Estimates, from a fitted model

Columns: ML-estimated atomic volume [Å³ per atom]; ML-estimated bulk modulus [GPa]
Rb2Co3H6P3O16: 11.1 51
PrFe5ClO11: 12.3 136
CoMoIrO6: 11.0 189
Mg5NbB3S12: 19.0 55
LiTeO2 (No. 166): 13.5 51
TbV3C3NClO13: 14.6 55
K3H2Se2NO7: 15.4 21.9
Fe2H13Si6N7OF5: 11.4 25.2
Mn2H3O3F: 9.9 61
CaTi2PbO6: 12.0 116
Pr2In2Bi: 29 57
CuSbPtSe2: 21 90
GeTe2S6: 26 17.3
Li4Ni3P3ClO12 (No. 218): 11.1 85
Ca0.52Ba0.48IrO3: 12.6 153
Sr3Nb2O7: 13.8 149